| formula | symmetry | theory | photon energy at which the direct absorption coefficient reaches 10 μm⁻¹ [eV] |
|---|---|---|---|
| Li₂PtI₆ | R3̄ | ML-r2SCAN+rVV10 shifted to the HSE06 gap | 2.1 |
| KRbThCl₆ | P3̄1c | ML-r2SCAN+rVV10 shifted to the HSE06 gap | 6.9 |
| C₅H₄BrSeO | Fdd2 | ML-r2SCAN+rVV10 shifted to the HSE06 gap | 3.6 |
| Zn₄Ga₆O₁₃ | I4̄3m | ML-r2SCAN shifted to the HSE06 gap | 4.8 |
| Na₄BeU₃N₈ | I4̄m2 | ML-r2SCAN shifted to the HSE06 gap | 2.9 |
| RbTaCl₆ | F4̄3m | ML-r2SCAN+rVV10 shifted to the HSE06 gap | 4.1 |
| Tl12Si3H4Se10 | P1 | ML-r2SCAN+rVV10 shifted to the HSE06 gap | 2.5 |
| C₂H₉Br₅O₇ | Pnnm | ML-r2SCAN+rVV10 shifted to the HSE06 gap | 4.6 |